glassy Ta₀.₇₉P₀.₂₁ | ML-r2SCAN meta-GGA (remark: a learned potential made the glass) | density: 14.58 g/cm³
Br₄Cl₂Cs₂Sn (C2/m, no. 12) | ML-r²SCAN+rVV10 | electron effective mass: 0.61 electron masses
GaHf₃N₂(101̄0) (P6₃/mmc, no. 194) | ML-r2SCAN meta-GGA | work function: 3.31 eV
Hf₄O₆Se₆TiZr (P2₁2₁2₁, no. 19) | ML-r²SCAN+U+rVV10 | shear modulus: 41.3 GPa
Ba2SmRuO6 (C2/m) | ML-r2SCAN meta-GGA | formation energy: -2.71 eV per atom
C₆H₇BrN₂O₃Pb (P2₁/c, no. 14) | ML-r²SCAN+rVV10 | estimated band gap: 2.97 eV
Br₆InK₅ (C2/m, no. 12) | ML-HSE06 hybrid DFT | estimated band gap: 4.40 eV
La₀.₅₂Si₀.₃₈Zr₀.₁O₁.₇₄ glass | ML-r²SCAN+rVV10 (remark: a learned potential made the glass) | formation energy: -3.52 eV/atom
In₃Ni (I4/mmm, no. 139) | ML-r2SCAN meta-GGA | phonon-limited resistivity at 300 K: 13.0 μΩ cm
EuMg₃N₄Si (I4₁/a, no. 88) | ML-r2SCAN meta-GGA | bulk modulus: 130 GPa
crystalline Cd in contact with a-Al₂O₃ | ML-r2SCAN meta-GGA (remark: a learned potential made the glass) | unrelaxed work of separation: 0.43 J/m²
MgZnS2 (P-4m2), Co on Zn's site | ML-r²SCAN with HSE06 band edges (remark: further charges may be stable) | transition level above valence band (0/-1): 3.36 eV
As₄Cd₂GeSi (I4̄, no. 82), aluminum replacing silicon, in the growth that favours it most | ML-r²SCAN+rVV10 with HSE06 band edges (remark: further charges may be stable) | formation energy with Fermi level in mid gap: 0.14 eV
I4₁/amd Sn(110)/F4̄3m ZnS(100) stack | ML-r²SCAN+rVV10 (remark: this method failed a lab check) | work of separation: 0.77 J/m²
Pnma SrCaSi(001)/I4₁/a ZrGeO₄(001) stack | ML-r²SCAN+rVV10 (remark: this method failed a lab check) | work of separation: 1.26 J/m²
glassy Zr₀.₅₈Ni₀.₄₂ | ML-r2SCAN meta-GGA (remark: a learned potential made the glass) | density: 7.33 g/cm³
Zr₀.₆₈Si₀.₂₄Hf₀.₀₈O₂ glass | ML-r²SCAN+rVV10 (remark: a learned potential made the glass) | density: 5.05 g/cm³
NiZr in contact with a-Al₂O₃, with 4.5 O/nm² at the interface | ML-r2SCAN meta-GGA (remark: a learned potential made the glass) | unrelaxed work of separation: 3.07 J/m²
CdGaPS (R3m, no. 160) | ML-r2SCAN meta-GGA | static dielectric constant: 10.5
Cu₁₄O₃₇Si₁₄Tc (P2₁, no. 4) | ML-r2SCAN meta-GGA | mean lattice thermal conductivity with one isotope of each element at 300 K by the Boltzmann equation in r2SCAN: 1.35 W/(m K)
Rh(111)/Re-terminated rhenium diboride-structured ReB₂(0001) interface | ML-r²SCAN+rVV10 (remark: this method failed a lab check) | work of separation: 5.67 J/m²
O₉Sr₄Ta₂ (P3̄c1, no. 165), neutral vacancy on the oxygen sublattice, O-rich | ML-HSE06 hybrid DFT | formation energy: 6.20 eV
GdLi₃Sb₂ (P3̄m1, no. 164), antimony interstitial, in the growth that favours it most | ML-r²SCAN with HSE06 band edges (remark: further charges may be stable) | formation energy with Fermi level in mid gap: 3.35 eV
orthorhombic scandium molybdate, zirconium replacing scandium | ML-r²SCAN with HSE06 band edges (remark: further charges may be stable) | transition level above valence band (+1/0): 4.21 eV